Surrogate-model predictions

{"compound": "tetragonal CoGa3(001)/hexagonal Na3As(0001) stack", "method": "ML-estimated r2SCAN+rVV10", "remark": "this method failed a lab check: work of separation", "work of separation [J/m²]": 1.16}
{"compound": "Ti(0001) on LaGaO3(100)", "method": "ML-estimated r2SCAN+rVV10", "remark": "this method failed a lab check: a work of adhesion's change between two substrates", "work of separation [J/m²]": 3.72}
{"compound": "Fm-3m MgS(100) on Fm-3m Na2Te(111)", "method": "ML-estimated r2SCAN+rVV10", "work of separation [J/m²]": 0.26}
{"compound": "cubic HfC(100)/eulytine-type Bi4Ge3O12(100) stack", "method": "ML-estimated r2SCAN+rVV10", "remark": "this method failed a lab check: work of separation", "work of separation [J/m²]": 1.42}
{"compound": "Amm2 KNbO3(010) on Pm-3m CsCl(110)", "method": "ML-estimated r2SCAN+rVV10", "work of separation [J/m²]": 0.68}
{"compound": "trigonal La2O2S(0001)/trigonal SrZn2As2(0001) stack", "method": "ML-estimated r2SCAN+rVV10", "work of separation [J/m²]": 1.7}
{"compound": "hexagonal LaZn5(10-10)/orthorhombic AlGaN2(100) [wurtzite (11-20)] stack", "method": "ML-estimated r2SCAN+rVV10", "remark": "this method failed a lab check: work of separation", "work of separation [J/m²]": 2}
{"compound": "hexagonal Ru(10-10)/tetragonal PbClF(001) stack", "method": "ML-estimated r2SCAN+rVV10", "remark": "this method failed a lab check: work of separation", "work of separation [J/m²]": 0.94}
{"compound": "tetragonal Ti5Te4(110)/tetragonal MoSi2(001) stack", "method": "ML-estimated r2SCAN+rVV10", "work of separation [J/m²]": 1.4}
{"compound": "CuAu-type NbIr(110)/hexagonal Zr3Al3C5(0001) stack", "method": "ML-estimated r2SCAN+rVV10", "work of separation [J/m²]": 3.88}
{"compound": "orthorhombic Pt2Ge3(001)/cubic KBr(100) stack", "method": "ML-estimated r2SCAN+rVV10", "remark": "this method failed a lab check: work of separation", "work of separation [J/m²]": 0.31}
{"compound": "SiO2(101) (I-42d)/orthorhombic SrCaSi(100) stack", "method": "ML-estimated r2SCAN+rVV10", "work of separation [J/m²]": 2.23}
{"compound": "orthorhombic PtGeSe(010)/hexagonal SrAgP(10-10) stack", "method": "ML-estimated r2SCAN+rVV10", "work of separation [J/m²]": 0.81}
{"compound": "cubic TiIr3(110)/hexagonal MoC(11-20) stack", "method": "ML-estimated r2SCAN+rVV10", "work of separation [J/m²]": 5.09}
{"compound": "cubic V3Sn(111)/cubic Li2Te(111) stack", "method": "ML-estimated r2SCAN+rVV10", "remark": "this method failed a lab check: work of separation", "work of separation [J/m²]": 1.03}
{"compound": "Pm-3m TmTl(100) on Pnma SrHfO3(010)", "method": "ML-estimated r2SCAN+rVV10", "remark": "this method failed a lab check: work of separation", "work of separation [J/m²]": 2.05}
{"compound": "Pm-3m Fe4N(111) on P63/mmc Dy(10-10)", "method": "ML-estimated r2SCAN+rVV10", "work of separation [J/m²]": 3.46}
{"compound": "hexagonal WC(11-20)/tetragonal TiAl(101) stack", "method": "ML-estimated r2SCAN+rVV10", "work of separation [J/m²]": 5.42}
{"compound": "D0a Cu3Al(100)/trirutile MgSb2O6(101) stack", "method": "ML-estimated r2SCAN+rVV10", "remark": "this method failed a lab check: work of separation", "work of separation [J/m²]": 1.76}
{"compound": "tetragonal Hf3Ge2(100)/rhombohedral BaTiF6(01-12) stack", "method": "ML-estimated r2SCAN+rVV10", "remark": "this method failed a lab check: work of separation", "work of separation [J/m²]": 1.37}
{"compound": "P63/mmc Pm(0001) on Fm-3m Co2FeAl(111)", "method": "ML-estimated r2SCAN+rVV10", "work of separation [J/m²]": 3.95}
{"compound": "Pm-3m TiRe(111) on Fd-3m PrPt2(100)", "method": "ML-estimated r2SCAN+rVV10", "work of separation [J/m²]": 4.06}
{"compound": "FeB-type ZrGe(001)/orthorhombic BaCu2S2(100) stack", "method": "ML-estimated r2SCAN+rVV10", "remark": "this method failed a lab check: work of separation", "work of separation [J/m²]": 2.04}
{"compound": "cubic ZrB12(111)/tetragonal CoGa3(111) stack", "method": "ML-estimated r2SCAN+rVV10", "work of separation [J/m²]": 2.85}